A vacant Mg site (VMg) in As₂MgSn in I4̄2d was studied in ML-DFT-HSE06 (remark: further charges may be stable), where its (0/-1) defect level above the top of the valence band equals 0.54 eV.
C replacing O (CO) in BiHO₆Se₂ in Cc was studied in ML-DFT-HSE06 (remark: further charges may be stable), where its (0/-1) defect level above the top of the valence band equals 2.50 eV.
Within ML-DFT-r2SCAN, a PtAl₂/Si(001) Schottky junction, with Au segregation is found to have an interface energy per unit area of 0.96 J/m².
Within ML-DFT-r2SCAN, Rh4NiIn3 in P4/mmm is found to have a predicted VBM–CBM gap of 0.00 eV.
Within ML-r2SCAN+rVV10, C₁₆H₂₈P₂O₁₆S₂ in P1̄ is found to have an electron effective mass of 6.4 m0.
Within ML-DFT-r2SCAN, ClKO₆Pd in P3̄1c is found to have an electron effective mass of 9.1 m0.
Within ML-DFT-r2SCAN, LiTa₂₂Y₆ in R3m is found to have a shear modulus of elasticity of 38.0 GPa.
Within ML-DFT-HSE06, C replacing O (CO) in AlGeO₃ in P3̄1m (remark: further charges may be stable) is found to have a (0/-1) defect level above the top of the valence band of 3.16 eV.
Within ML-DFT-r2SCAN, the (010) face of Zr₂C (dizirconium carbide) in Pnma is found to have an electron work function of 3.21 eV.
F₆GaLu in R3̄ was studied in ML-r2SCAN and HSE06, where its ε_∞ equals 2.05.
Within ML-DFT-HSE06, Rb2Tc2GeO7 in Pbca is found to have a predicted VBM–CBM gap of 3.24 eV.
Within ML-r2SCAN with HSE06 band edges, Sc replacing Ga (ScGa) in ordered In₀.₂₅Ga₀.₇₅P in P4̄3m (remark: further charges may be stable) is found to have a (0/-1) defect level above the top of the valence band of 2.18 eV.